Estimated by a model fitted to DFT

Crystal	Method	Remark	Work of separation [J/m²]
ErMg(111)/BaO(100) stack	surrogate r²SCAN+rVV10	this method failed a lab check: work of separation	1.3
NdTe(100)/TaN(10-10) (P-6m2) stack	surrogate r²SCAN+rVV10	-	1.5
LuIr2(110)/Cr3C2(001) stack	surrogate r²SCAN+rVV10	-	4.7
LaZn5(11-21)/CsCuO(100) stack	surrogate r²SCAN+rVV10	this method failed a lab check: work of separation	0.9
LiGa(100)/KLaO2(0001) stack	surrogate r²SCAN+rVV10	this method failed a lab check: work of separation	0.4
Fm-3m SrCl2(111) on P3121 GeO2(10-11)	surrogate r²SCAN+rVV10	-	0.7
Bi2Se3(0001)/cubic ZrO2(110) stack	surrogate r²SCAN+rVV10	-	0.5
Ru5Si3(110)/AlInP2(100) [zincblende (110)] stack	surrogate r²SCAN+rVV10	this method failed a lab check: work of separation	3.1
As2Se3(010)/RbBr(110) stack	surrogate r²SCAN+rVV10	-	0.2
ZrRh3(100)/Th(100) stack	surrogate r²SCAN+rVV10	-	4.6
TmIn3(110)/ScPtSb(110) stack	surrogate r²SCAN+rVV10	this method failed a lab check: work of separation	2.3
Fm-3m Pb(100) on P4mm BaTiO3(100)	surrogate r²SCAN+rVV10	this method failed a lab check: work of separation	0.6
TiB2(0001)/AlGaN2(010) [wurtzite (10-10)] stack	surrogate r²SCAN+rVV10	this method failed a lab check: work of separation	4.3
AgCd2GaS4(110)/cubic GaN(111)A stack	surrogate r²SCAN+rVV10	-	1.4
HfSi(210)/HfSiS(001) stack	surrogate r²SCAN+rVV10	-	1
Tm(10-10)/TiO2(101) (I41/amd) stack	surrogate r²SCAN+rVV10	this method failed a lab check: work of separation	3.1
P63/mmc C(0001) on P21/m TiS3(001)	surrogate r²SCAN+rVV10	this method failed a lab check: work of separation	0.3
P63/mmc BN(0001) on F-43m YNiSb(110)	surrogate r²SCAN+rVV10	-	0.4
Cmcm NiB(110) on I4/mmm Sr2TiO4(001)	surrogate r²SCAN+rVV10	this method failed a lab check: work of separation	1.7
Pbam Y4C5(110) on Fddd InOF(011)	surrogate r²SCAN+rVV10	this method failed a lab check: work of separation	2.5
BaS3(001)/monoclinic HfZrO4(001) [ferroelectric hafnia (100)] stack	surrogate r²SCAN+rVV10	-	0.8
Immm Nb3B4(001) on Pmn21 Cu3PSe4(010)	surrogate r²SCAN+rVV10	this method failed a lab check: work of separation	3
Sc3InN(111)/Nb2O5(100) stack	surrogate r²SCAN+rVV10	this method failed a lab check: work of separation	3.5
PdSb2(111)/Ca5P3O12F(0001) stack	surrogate r²SCAN+rVV10	this method failed a lab check: work of separation	0.7